Task: estimate the ML-r²SCAN result for Ga3Hf4Nb (I4/mcm, No. 140).
Answer: daylight through a 10 nm film 26.5 %

Q: What does ML-r²SCAN give for Hf4Al3N6 (P63/mmc)?
A: The Poisson ratio is 0.235.